A fitted model's guesses (not first-principles results):

ML-DFT (r2SCAN) predicts that InPd8Sb2 (C2/m) has a Drude plasma energy ħΩ_p of 4.69 eV. ML-hybrid DFT (HSE06) gives substitutional C on the As site (CAs) in As2CaO6 (P-31m) (remark: further charges may be stable) a (0/−1) defect level above the top of the valence band of 1.92 eV. ML-r2SCAN+rVV10 gives CdCl6Cs2Sr (P3m1) a predicted E_gap of 4.59 eV. ML-DFT (r2SCAN) gives AlC7Mo3Te9Ti9 (Cmmm) a predicted E_gap of 0.00 eV.